Rough figures, taken from calculations and perturbed at random

He diffusing interstitially in anatase TiO2 (charge state 0) was studied in approximate DFT-r2SCAN, where its migration barrier for 3D percolation equals 0.04 eV.
Ta diffusing interstitially in diamond-cubic Ge (charge state +2, unpaired electrons: 3) was studied in approximate DFT-r2SCAN, where its migration barrier for 3D percolation equals 1.78 eV.
Vanadium migration by the interstitial mechanism in Si (Fd-3m) (diamond-cubic, charge 0, unpaired electrons: 1) was studied in approximate DFT-HSE06 (remark: If the spin changes on the way, to 5 unpaired electrons, the barrier in r2SCAN could be as low as 1.18 eV; In HSE06 the form with 5 unpaired electrons is 0.09 eV lower, and its own barrier is 1.00 eV; If the spin changes on the way, to 3 unpaired electrons, the barrier in r2SCAN could be as low as 1.38 eV; If the spin changes on the way, to 3 unpaired electrons, the barrier in HSE06 could be as low as 1.12 eV), where its migration barrier for 3D percolation equals 1.9 eV.
Within approximate DFT-HSE06, Fe diffusing interstitially in ordered ferroelectric Hf0.5Zr0.5O2 (charge state +3, unpaired electrons: 1) (remark: If the spin changes on the way, to 3 unpaired electrons, the barrier in r2SCAN in the smaller cell could be as low as 2.37 eV; If the spin changes on the way, to 5 unpaired electrons, the barrier in r2SCAN could be as low as 2.23 eV; If the spin changes on the way, to 5 unpaired electrons, the barrier in HSE06 could be as low as 2.06 eV) is found to have an energy barrier for migration along [1 0 0] of 3.57 eV.
Sn diffusing interstitially in bulk 2H-WS2 (charge state +2) was studied in approximate DFT-HSE06 (remark: r2SCAN's barrier changed by -0.31 eV from the smaller supercell to the larger, so it may not be converged in the cell's size), where its migration energy for two-dimensional diffusion in the (0 0 1) plane equals 1.08 eV.
Within approximate DFT-HSE06, diffusion of the La(Y)-V(Y) complex in rhombohedral YOF (charge state -3) is found to have a migration energy for two-dimensional diffusion in the (0 0 1) plane of 3.13 eV.
Sn diffusing interstitially in hexagonal La2O3 (charge state +4) was studied in approximate DFT-r2SCAN, where its migration energy for two-dimensional diffusion in the (0 0 1) plane equals 1.36 eV.
Within approximate DFT-r2SCAN, Ti diffusing interstitially in zinc-blende GaAs (charge state +1, unpaired electrons: 3) is found to have a migration barrier for 3D percolation of 1 eV.
Within approximate DFT-r2SCAN, vanadium migration by the vacancy mechanism in TaN (P-6m2) (WC-type, on Ta's site, paired with a vacancy of Ta) is found to have a migration energy for two-dimensional diffusion in the (0 0 1) plane of 3.46 eV.
Within approximate DFT-r2SCAN, diffusion of the Ge(Al)-V(Al) complex in zinc-blende AlAs (charge state -2) is found to have a migration barrier for 3D percolation of 2.35 eV.
F migration by the interstitial mechanism in SrTiO3 (I4/mcm) (tetragonal, charge +1) was studied in approximate DFT-r2SCAN (remark: r2SCAN's barrier changed by +0.56 eV from the smaller supercell to the larger, so it may not be converged in the cell's size; At the highest saddle the closed shell isn't the lowest electronic state), where its migration barrier for 3D percolation equals 2.75 eV.
Within approximate DFT-HSE06, Hf diffusing interstitially in α-quartz GeO2 (charge state +2) (remark: The program warned of excitonic_instability at the lowest form or on the highest hop, so an electronic state may not be the lowest; At the highest saddle the closed shell isn't the lowest electronic state) is found to have an energy barrier for migration along [0 0 1] of 2.22 eV.